Q: What does ML-r²SCAN give for InPdIrY in F-43m?
A: The Debye temperature is 192 K.

Q: What does ML-r²SCAN give for AuTaAl in P4/nmm?
A: The Debye temperature is 279 K.

Q: What does ML-r²SCAN give for K3Sb3O14As2 in P2_1/c?
A: The Debye temperature is 414 K.

Task: estimate the ML-r²SCAN result for GaYCO5 in C2/m.
Answer: Debye temperature 521 K

Q: What does ML-r2SCAN+rVV10 give for chromium(I) fluoride (CrF) in P-6m2?
A: The Debye temperature is 351 K.

Q: What does ML-r²SCAN give for SnZn2Rh4Tm in P4/mmm?
A: The Debye temperature is 345 K.

Q: What does ML-r2SCAN+rVV10 give for Y4AsSe3 in Cmmm?
A: The Debye temperature is 327 K.

Task: estimate the ML-r²SCAN result for ZrAg3F7 in Cm.
Answer: Debye temperature 192 K